Rough figures, taken from calculations and perturbed at random.

Within the approximate r2SCAN meta-GGA approximation, the 3D migration energy barrier Em for vanadium interstitial migration in zinc-blende indium(III) phosphide (F-43m, cubic, doubly positive, unpaired electrons: 3) takes the value about 0.9 eV.
Approximate r2SCAN meta-GGA predicts the migration energy (Em) parallel to [0 1 0] for Vac_Ti-mediated Ga_Ti diffusion in anatase titania (I4_1/amd, tetragonal, net charge -5) (remark: The guest and the vacancy have formal charges of one sign, so they may repel, and be kept together only by the definition) to be about 1.67 eV.
For 1L MoTe2 in contact with Os(10-10), the work of separation without relaxation at the approximate r2SCAN+rVV10 level of theory is 1.70 J/m^2.
Q: What is the approximate PBE0 pairing energy for Ti_Al (q = +1) + H_i (q = +1) ⇌ (Ti_Al-H_i) (q = +2) (positive means attraction) for Ti on Al's site next to interstitial H in α-Al2O3 (R-3c)? A: about -0.4 eV.
Entry for the Ti-Ge pair (Ti_Zr–Ge_Zr) in baddeleyite (zirconium dioxide): approximate r2SCAN meta-GGA pairing energy for Ge_Zr (q = 0) + Ti_Zr (q = 0) ⇌ (Ge_Zr-Ti_Zr) (q = 0) (positive means attraction) = about 0.3 eV.
Using approximate r2SCAN meta-GGA, we find that the E(d = 3.74 Å) − E(nearest pair) for q = -3 (lowest found) for F on O's site next to a vacancy of Hf in HfZrO4 (Pc, an ordered alloy) (remark: F_O–v_Hf can rearrange into a lower defect) is about 0.84 eV.
According to approximate r2SCAN meta-GGA, the E(d = 4.37 Å) − E(nearest pair) for q = 0 (lowest found) for the Zr-Mg pair (Zr_Al–Mg_Al) in wurtzite aluminum nitride (P6_3mc, hexagonal) equals 0.3 eV.
